crystal; theory; remark; E_form [eV per atom]
non-crystalline Te-Ge-Se (13 at.% Ge and 5 at.% Se, balance Te); ML-r2SCAN+rVV10; a learned potential made the glass; 0.08
amorphous Sn60As33Ta7 oxide; ML-r2SCAN+rVV10; a learned potential made the glass; -1.76
amorphous Ge20As34Se25S21; ML-r2SCAN+rVV10; a learned potential made the glass; -0.09
a-Fe-B-Co-Si (9 at.% B, 8 at.% Co and 3 at.% Si, balance Fe); ML-r2SCAN; a learned potential made the glass; 0.06
non-crystalline Te-Ag-Ge (30 at.% Ag and 5 at.% Ge, balance Te); ML-r2SCAN+rVV10; a learned potential made the glass; 0.03
non-crystalline Se-In-Te-Ge (21 at.% In, 14 at.% Te and 4 at.% Ge, balance Se); ML-r2SCAN+rVV10; a learned potential made the glass; -0.30
non-crystalline silicon sodium boron oxide (Si₀.₅₆Na₀.₂₃B₀.₂₁O₁.₅₅); ML-r2SCAN+rVV10; a learned potential made the glass; -2.77
amorphous W84B16; ML-r2SCAN; a learned potential made the glass; 0.26
non-crystalline Sb-Te-Se-Ca (25 at.% Te, 20 at.% Se and 18 at.% Ca, balance Sb); ML-r2SCAN+rVV10; a learned potential made the glass; -0.45
non-crystalline tantalum germanium oxide (Ta₀.₆₄Ge₀.₃₆O₂.₃₂); ML-r2SCAN+rVV10; a learned potential made the glass; -2.59
non-crystalline aluminum zinc oxide (Al₀.₆₈Zn₀.₃₂O₁.₃₄); ML-r2SCAN+rVV10; a learned potential made the glass; -2.77
non-crystalline Te-W-As-Se (26 at.% W, 23 at.% As and 10 at.% Se, balance Te); ML-r2SCAN+rVV10; a learned potential made the glass; -0.07
non-crystalline IZO (Zn:In = 82:18); ML-r2SCAN+rVV10; a learned potential made the glass; -1.57
amorphous La80B20 oxide; ML-r2SCAN+rVV10; a learned potential made the glass; -3.54
non-crystalline AlBBaSiON (24.6 at.% Al, 12.1 at.% B, 4 at.% Ba, 4 at.% Si, 31.5 at.% O and 23.8 at.% N); ML-r2SCAN+rVV10; a learned potential made the glass; -2.20
amorphous C92B5N3 at 3.057 g/cm³; ML-r2SCAN+rVV10; a learned potential made the glass; 0.57
non-crystalline Se-Nb (44 at.% Nb, balance Se); ML-r2SCAN+rVV10; a learned potential made the glass; -0.70
amorphous Sb21Ta57Se22; ML-r2SCAN+rVV10; a learned potential made the glass; -0.22
non-crystalline tungsten yttrium silicon oxide (W₀.₅₅Y₀.₂₃Si₀.₂₂O₂.₄₃₅); ML-r2SCAN+rVV10; a learned potential made the glass; -2.69
non-crystalline zinc magnesium indium oxide (Zn₀.₈Mg₀.₁₃In₀.₀₇O₁.₀₃₅); ML-r2SCAN+rVV10; a learned potential made the glass; -1.70
non-crystalline P-B-Fe-Ta (35 at.% B, 22 at.% Fe and 5 at.% Ta, balance P); ML-r2SCAN; a learned potential made the glass; -0.07
non-crystalline Zr-W-S (33 at.% W and 20 at.% S, balance Zr); ML-r2SCAN+rVV10; a learned potential made the glass; -0.44
non-crystalline tantalum hafnium yttrium oxide (Ta₀.₄₅Hf₀.₃Y₀.₂₅O₂.₁); ML-r2SCAN+rVV10; a learned potential made the glass; -3.45
non-crystalline Si-Se-In (35 at.% Se and 19 at.% In, balance Si); ML-r2SCAN+rVV10; a learned potential made the glass; -0.17